# Machine-learning estimates for possibly hypothetical materials (not calculations)

The (112) surface of Mn3N4 (Immm) was studied in ML-RPBE, where its DFT-RPBE adsorption energy E_ads of H equals -0.84 eV.